NiFr8B7Sb16 (Fmm2) by ML-r²SCAN+rVV10 → bulk modulus 16.1 GPa
YMgIr4 (F-43m) by ML-r²SCAN → bulk modulus 215 GPa
tetragonal Y-Mg-Sc compound Y4MgSc5 (P4/mmm) by ML-r²SCAN → bulk modulus 45.7 GPa
tetragonal Br1 S2 Sb1 Sr4 (I4/mmm) by ML-r²SCAN+rVV10 → bulk modulus 39.9 GPa